Estimates, from a fitted model

Columns: ML-estimated bulk modulus [gigapascals]; ML-estimated Debye temperature [K]; ML-estimated formation enthalpy [eV/atom]
MnI: 21.9 151 -0.51
Sr2LiP3: 48.4 339 -1.1
Ca$_{3.59}$Ho$_{0.41}$Bi$_{3}$: 41.5 187 -1.0
Hf$_{0.1}$Zr$_{0.9}$: 93 259 -0.08
V$_{0.95}$Ta$_{0.05}$O: 190 589 -2.2
La0.4Ti0.6Si1.67: 113 515 -0.68
Tb$_{2}$Se$_{3}$ (terbium sesquiselenide) (I4$_{1}$/amd): 67 233 -2.1
Al$_{4}$C$_{4}$Ge: 167 722 -0.15
Li$_{2.6}$As$_{0.89}$Se$_{0.11}$: 33.3 444 -0.8
pyrochlore Ce$_{2}$Nd$_{2}$O$_{7}$: 155 417 -3.8
BaAs: 35.8 198 -1.2
Ca$_{0.43}$Mg$_{0.987}$Fe$_{0.01}$Mn$_{0.002}$C$_{2}$O$_{6.571}$: 70 499 -1.9
Ti$_{0.7}$Cr$_{1.3}$N: 242 688 -1.0
Cr$_{2}$GeO$_{4}$: 133 496 -2.1
CaZr2TiO7: 160 599 -3.6
HoSbO4: 167 425 -2.7